# Properties predicted by machine learning for known or invented materials (not simulated directly)

Compound	Space group	Case	Functional	Remark	E(-1/0) - E_VBM [eV]
Al5In2N7	P1, #1	Al vacancy	ML-HSE06	further charges may be stable	1.78